According to ML-r2SCAN, Mo2Ta3Ge2N8(0001) (#194) has a work function φ of 5.38 eV.